Calculated results with some random noise added

1. La2O3 [P-3m1], Ga migration by the vacancy mechanism, hexagonal, on La's site, paired with a vacancy of La, charge -3: approximate HSE migration barrier (within the (0 0 1) plane) 1.53 eV